Estimated by a model fitted to DFT

crystal  space group  case  functional  result
polar orthorhombic hafnium oxide  Pca21  Ni_i-Be_Hf  ML-predicted HSE06  E_bind for (Be_Hf-Ni_i)²⁻ from Be_Hf²⁻ + Ni_i⁰ (positive means attraction) 1.18 eV
4H-silicon carbide  P63mc  Ge_C-B_Si  estimated HSE06  E_bind for (B_Si-Ge_C)⁺ from B_Si⁰ + Ge_C⁺ (positive means attraction) 2.02 eV
wurtzite beryllium oxide  P63mc  Cu_i-I_O  ML-predicted HSE06  E_bind for neutral defects (positive means attraction) 3.09 eV
α-quartz SiO2  P3221  Sn on Si's site next to interstitial Cr  ML-estimated HSE06  E_bind for EF at the VBM (positive means attraction) 0.38 eV
2H-aluminum nitride  -  O_i-C_N  surrogate HSE06  E_bind for (C_N-O_i)⁰ from C_N⁰ + O_i⁰ (positive means attraction) 1.32 eV
ordered Hf0.5Zr0.5O2  Pc  Na_i-Br_O, an ordered alloy  ML-estimated HSE06  E_bind for (Br_O-Na_i)⁰ from Br_O⁻ + Na_i⁺ (positive means attraction) 0.46 eV
θ-Al2O3  C2/m  Mg on Al's site next to interstitial Li  surrogate HSE06  E_bind for EF at midgap (positive means attraction) 0.75 eV
α-quartz germanium dioxide  P3121  Cu_i-Sc_Ge  ML-estimated HSE06  E_bind for (Sc_Ge-Cu_i)²⁺ from Sc_Ge⁰ + Cu_i²⁺ (positive means attraction) 1.03 eV
beta-silicon nitride  -  Ti_Si-P_N  surrogate HSE06  E_bind for (P_N-Ti_Si)⁻ from P_N⁰ + Ti_Si⁻ (positive means attraction) 0.16 eV
monoclinic zirconia  P21/c  In_Zr-Al_Zr  ML-HSE06  E_bind for (Al_Zr-In_Zr)⁺ from Al_Zr⁺ + In_Zr⁰ (positive means attraction) 1.46 eV
diamond (carbon)  -  Mg_C-Ga_C  ML-HSE06  E_bind for (Ga_C-Mg_C)⁻ from Ga_C⁻ + Mg_C⁰ (positive means attraction) 3.91 eV
h-boron nitride  P63/mmc  Cr_i-C_N  ML-predicted HSE06  E_bind for EF at midgap (positive means attraction) 2.64 eV
IGZO (InGaZnO4)  P2/m  V_O-Zn_In, an ordered alloy  estimated HSE06  E_bind for EF at midgap (positive means attraction) 1.08 eV
zincite (zinc oxide)  -  Mg_Zn-Cl_O  ML-predicted HSE06  E_bind for EF at the CBM (positive means attraction) -0.11 eV
rutile tin dioxide  -  Ta_Sn-K_Sn  estimated HSE06  E_bind for (K_Sn-Ta_Sn)⁺ from K_Sn⁰ + Ta_Sn⁺ (positive means attraction) 0.72 eV
zinc-blende GaAs  F-43m  As on Ga's site next to P on As's site  surrogate HSE06  E_bind for EF at the VBM (positive means attraction) -0.12 eV
rutile titanium dioxide  -  Cl_O-Be_Ti  estimated HSE06  E_bind for EF at midgap (positive means attraction) 0.95 eV
C-type yttrium oxide  -  Li_i-Be_i  ML-estimated HSE06  E_bind for (Be_i-Li_i)⁻ from Be_i⁰ + Li_i⁻ (positive means attraction) 0.29 eV
diamond cubic silicon  Fd-3m  N_i-Cu_i  ML-HSE06  E_bind for EF at the CBM (positive means attraction) 1.37 eV
rhombohedral perovskite lanthanum aluminate  -  Sc_Al-Cd_Al  surrogate HSE06  E_bind for neutral defects (positive means attraction) 0.08 eV
hexagonal lanthanum oxide  P-3m1  pair made of vanadium at an interstitial site and an Y-on-La substitution  ML-estimated HSE06  E_bind for EF at the CBM (positive means attraction) 0.2 eV
magnesium oxide (MgO)  Fm-3m  Sr_Mg-Cl_O  ML-predicted HSE06  E_bind for EF at the CBM (positive means attraction) 0.11 eV
alpha-tin monoxide  P4/nmm  La_Sn-Ge_Sn  estimated HSE06  E_bind for EF at the CBM (positive means attraction) 0.16 eV
wurtzite gallium nitride  P63mc  V_Ga-Hf_Ga  ML-predicted HSE06  E_bind for neutral defects (positive means attraction) 2.82 eV